Surrogate-model predictions

- SiC in F-43m, Cr migration by the interstitial mechanism, 3C, charge +2: estimated HSE06 migration barrier 3.35 eV
- zinc-blende AlAs, (Coᵢ + O(As)) complex: ML-predicted HSE06 E_bind (neutral defects, positive means attraction) 1.78 eV
- zinc-blende ZnS, (Niᵢ + Cl(S)) complex: surrogate HSE06 E_bind (Cl(S)⁺ + Niᵢ⁰ -> (Cl(S)-Niᵢ)⁺, positive means attraction) 0.13 eV
- CdTe in F-43m, Sn migration by the vacancy mechanism, zinc-blende, on Cd's site, paired with a vacancy of Cd, charge -2: estimated HSE06 migration barrier 1.38 eV
- zinc-blende InP in F-43m, Be on In's site next to F on P's site: ML-HSE06 E_bind (Be(In)⁻ + F(P)²⁺ -> (Be(In)-F(P))⁺, positive means attraction) 1.13 eV
- monoclinic ZrO₂, (Se(O) + Na(Zr)) complex: ML-HSE06 E_bind (Fermi level at the conduction band minimum, positive means attraction) 0.63 eV
- diamond-cubic Si in Fd3̄m, no. 227, Si-vacancy-assisted migration of Si-site Ba, charge state +2: estimated r²SCAN migration barrier 2.4 eV
- HfZrO₄ in Pc, no. 7, (Ti(Zr) + N(O)) complex, modeled as an ordered alloy: surrogate HSE06 (remark: shallow levels aren't counted) (3+/+) CTL below the CBM 3.6 eV
- bixbyite In2O3 in Ia-3, Na on In's site next to interstitial N: estimated HSE06 E_bind (neutral defects, positive means attraction) 4.13 eV
- theta-Al2O3 in C2/m, Ga on Al's site next to interstitial Fe: ML-HSE06 E_bind (neutral defects, positive means attraction) 0.17 eV
- 2H-AlN, (Sn(Al) + Mg(Al)) complex: ML-HSE06 E_bind (neutral defects, positive means attraction) 4.58 eV
- cubic Y₂O₃, (Clᵢ + Be(Y)) complex: estimated HSE06 (remark: shallow levels aren't counted) (2+/+) CTL below the CBM 4.8 eV
- rhombohedral LaAlO₃ in R3̄c, no. 167, interstitial Ta (Taᵢ) diffusion, charge state +3: estimated r²SCAN migration barrier 2.06 eV
- hexagonal La₂O₃ in P3̄m1, no. 164, (Fᵢ + N(O)) complex: ML-estimated HSE06 E_bind (N(O)⁺ + Fᵢ⁻ -> (N(O)-Fᵢ)⁰, positive means attraction) 0.95 eV
- CuAu-type InGaAs₂, (Si(Ga) + La(Ga)) complex, modeled as an ordered alloy: ML-predicted HSE06 E_bind (La(Ga)⁰ + Si(Ga)⁺ -> (La(Ga)-Si(Ga))⁺, positive means attraction) 0.11 eV
- rutile TiO₂ in P4₂/mnm, no. 136, (Clᵢ + Clᵢ) complex: estimated HSE06 (remark: shallow levels aren't counted) (+/0) CTL above the VBM 2.09 eV
- zinc-blende GaSb in F-43m, Al on Ga's site next to Ba on Ga's site: ML-HSE06 E_bind (Al(Ga)⁰ + Ba(Ga)⁻ + h⁺ -> (Al(Ga)-Ba(Ga))⁰, positive means attraction) 0.11 eV
- hexagonal GaN, (Liᵢ + Ta(Ga)) complex: ML-estimated HSE06 E_bind (neutral defects, positive means attraction) 0.28 eV
- zinc-blende SiGe, (O(Ge) + Lu(Ge)) complex, modeled as an ordered alloy: surrogate HSE06 (remark: shallow levels aren't counted) (+/0) CTL above the VBM 0.46 eV
- cubic Sc2O3 in Ia-3, Zr on Sc's site next to interstitial Co: ML-HSE06 E_bind (Zr(Sc)⁺ + Coᵢ⁺ -> (Zr(Sc)-Coᵢ)²⁺, positive means attraction) -0.17 eV
- tetragonal SnO in P4/nmm, no. 129, interstitial As (Asᵢ) diffusion, charge state +1: ML-predicted HSE06 migration barrier 0.83 eV
- CaF₂ in Fm3̄m, no. 225, (Liᵢ + Sn(Ca)) complex: surrogate HSE06 (remark: shallow levels aren't counted) (-/3-) CTL above the VBM 9.25 eV
- zinc-blende GaP in F-43m, Be on Ga's site next to interstitial N: estimated HSE06 E_bind (Fermi level in the middle of the gap, positive means attraction) 0.43 eV
- monoclinic HfO2 in P21/c, Nb on Hf's site next to Te on O's site: ML-estimated HSE06 (remark: shallow levels aren't counted) (-/2-) CTL above the VBM 5.53 eV